Surrogate-model predictions

ML-r2SCAN+rVV10 gives P2₁/c As₂Se₃(010) with a Fm-3m Li₂Se(110) overlayer a work per unit area to separate the interface into two free surfaces of 0.39 J/m^2.

ML-r2SCAN+rVV10 predicts that Pm-3m LaSn₃(110) with a P6/mmm LaZn₅(0001) overlayer has a work per unit area to separate the interface into two free surfaces of 1.82 J/m^2.

ML-r2SCAN+rVV10 gives Fm-3m ScN(100) with an I4/mcm Fe₂B(211) overlayer (remark: this method failed a lab check: work of separation) a work per unit area to separate the interface into two free surfaces of 2.13 J/m^2.

ML-r2SCAN+rVV10 predicts that I4/mmm La2BiO2(101) on Pm-3m TiIr3(100) has a work per unit area to separate the interface into two free surfaces of 2.5 J/m^2.

ML-r2SCAN+rVV10 predicts that P2₁3 RhSi(100) with a Pm-3m VTc(100) overlayer has a work per unit area to separate the interface into two free surfaces of 4.32 J/m^2.

ML-r2SCAN+rVV10 gives Immm Na₂PtO₂(001) with a P-43m Cu₃VS₄(110) overlayer a work per unit area to separate the interface into two free surfaces of 0.95 J/m^2.

ML-r2SCAN+rVV10 gives R-3m NaN₃(01-12) with an I-42m Cu₂WS₄(001) overlayer a work per unit area to separate the interface into two free surfaces of 0.25 J/m^2.

ML-r2SCAN+rVV10 predicts that Fm-3m CaS(100) with a Fdd2 Au₂O₃(110) overlayer has a work per unit area to separate the interface into two free surfaces of 2.52 J/m^2.